Output of a DFT surrogate for possibly hypothetical materials

[ML-r2SCAN+rVV10] melt-quenched amorphous Si0.5Ba0.36Zr0.14Ox (remark: a learned potential made the glass): Young's modulus = 59 GPa
[ML-r2SCAN+rVV10] melt-quenched amorphous Ge–Sb–Se (26 at.% Ge, 7 at.% Sb and 67 at.% Se) (remark: a learned potential made the glass): Young's modulus = 15.2 GPa
[ML-r2SCAN+rVV10] melt-quenched amorphous In–Ge–Se (23 at.% In, 36 at.% Ge and 41 at.% Se) (remark: a learned potential made the glass): Young's modulus = 40.3 GPa
[ML-r2SCAN+rVV10] melt-quenched amorphous La-O-N (N/(N+O) = 0.48) (remark: a learned potential made the glass): Young's modulus = 63 GPa
[ML-r2SCAN+rVV10] melt-quenched amorphous Al–H (43 at.% Al and 57 at.% H, mass density 1.854 g cm⁻³) (remark: a learned potential made the glass): Young's modulus = 71 GPa
[ML-r2SCAN+rVV10] melt-quenched amorphous Hf-Zr-O-N (cation ratio Hf:Zr = 59:41, N/(N+O) = 0.83) (remark: a learned potential made the glass): Young's modulus = 164 GPa
[ML-r2SCAN+rVV10] melt-quenched amorphous Zr0.68Y0.32Ox (remark: a learned potential made the glass): Young's modulus = 133 GPa
[ML-r2SCAN+rVV10] melt-quenched amorphous Si-Ba-La-Al-O-N (cation ratio Si:Ba:La:Al = 63:24:8:5, N/(N+O) = 0.15) (remark: a learned potential made the glass): Young's modulus = 71 GPa
[ML-r2SCAN+rVV10] melt-quenched amorphous Ge-Si-O-N (cation ratio Ge:Si = 79:21, N/(N+O) = 0.5) (remark: a learned potential made the glass): Young's modulus = 110 GPa
[ML-r2SCAN+rVV10] melt-quenched amorphous Zr0.5Al0.36Hf0.14Ox (remark: a learned potential made the glass): Young's modulus = 146 GPa
[ML-r2SCAN+rVV10] melt-quenched amorphous Pb–As–Te (38 at.% Pb, 22 at.% As and 40 at.% Te) (remark: a learned potential made the glass): Young's modulus = 23.6 GPa
[ML-r2SCAN meta-GGA] melt-quenched amorphous Fe–La–Y–P (18 at.% Fe, 17 at.% La, 11 at.% Y and 54 at.% P) (remark: a learned potential made the glass; the modulus is about 15% above a fully relaxed glass's): Young's modulus = 79 GPa
[ML-r2SCAN+rVV10] melt-quenched amorphous Si–Te–Se (9 at.% Si, 12 at.% Te and 79 at.% Se) (remark: a learned potential made the glass): Young's modulus = 12.9 GPa
[ML-r2SCAN+rVV10] melt-quenched amorphous Zr–Sn–Te (30 at.% Zr, 19 at.% Sn and 51 at.% Te) (remark: a learned potential made the glass): Young's modulus = 38.6 GPa
[ML-r2SCAN meta-GGA] a-Fe–B–P (75 at.% Fe, 4 at.% B and 21 at.% P) (remark: a learned potential made the glass; the modulus is about 15% above a fully relaxed glass's): Young's modulus = 151 GPa
[ML-r2SCAN meta-GGA] amorphous B34Mo28Fe28Co10 (remark: a learned potential made the glass; the modulus is about 15% above a fully relaxed glass's): Young's modulus = 218 GPa
[ML-r2SCAN+rVV10] melt-quenched amorphous Y0.35Al0.32Hf0.27La0.06Ox (remark: a learned potential made the glass): Young's modulus = 126 GPa
[ML-r2SCAN+rVV10] melt-quenched amorphous MgPOx (Mg:P = 83:17) (remark: a learned potential made the glass): Young's modulus = 113 GPa
[ML-r2SCAN+rVV10] amorphous Hf62B24P14 oxide (remark: a learned potential made the glass): Young's modulus = 103 GPa
[ML-r2SCAN+rVV10] melt-quenched amorphous Hf0.53Zr0.27Al0.2Ox (remark: a learned potential made the glass): Young's modulus = 148 GPa
[ML-r2SCAN+rVV10] melt-quenched amorphous Ta-Al-La-O-N (cation ratio Ta:Al:La = 46:34:20, N/(N+O) = 0.45) (remark: a learned potential made the glass): Young's modulus = 124 GPa
[ML-r2SCAN+rVV10] amorphous Hf59Sc41 oxide (remark: a learned potential made the glass): Young's modulus = 145 GPa
[ML-r2SCAN+rVV10] melt-quenched amorphous Zr-Y-O-N (cation ratio Zr:Y = 87:13, N/(N+O) = 0.22) (remark: a learned potential made the glass): Young's modulus = 141 GPa
[ML-r2SCAN+rVV10] melt-quenched amorphous Zr0.54Al0.23Hf0.23Ox (remark: a learned potential made the glass): Young's modulus = 145 GPa
[ML-r2SCAN+rVV10] melt-quenched amorphous Ge–Te (8 at.% Ge and 92 at.% Te) (remark: a learned potential made the glass): Young's modulus = 19.0 GPa
[ML-r2SCAN+rVV10] melt-quenched amorphous Si-Al-O-N (cation ratio Si:Al = 60:40, N/(N+O) = 0.19) (remark: a learned potential made the glass): Young's modulus = 122 GPa
[ML-r2SCAN+rVV10] melt-quenched amorphous In0.54B0.23Sn0.16Ga0.07Ox (remark: a learned potential made the glass): Young's modulus = 102 GPa
[ML-r2SCAN+rVV10] amorphous Zr81Mg13Si6 oxide (remark: a learned potential made the glass): Young's modulus = 135 GPa
[ML-r2SCAN+rVV10] melt-quenched amorphous Zn–Ge–Te–Se (5 at.% Zn, 25 at.% Ge, 55 at.% Te and 15 at.% Se) (remark: a learned potential made the glass): Young's modulus = 20.7 GPa
[ML-r2SCAN+rVV10] melt-quenched amorphous Zr-K-O-N (cation ratio Zr:K = 97:3, N/(N+O) = 0.19) (remark: a learned potential made the glass): Young's modulus = 141 GPa
[ML-r2SCAN+rVV10] melt-quenched amorphous As–Sb–Se (12 at.% As, 35 at.% Sb and 53 at.% Se) (remark: a learned potential made the glass): Young's modulus = 19.2 GPa
[ML-r2SCAN meta-GGA] a-Ni–Al (66 at.% Ni and 34 at.% Al) (remark: a learned potential made the glass; the modulus is about 15% above a fully relaxed glass's): Young's modulus = 126 GPa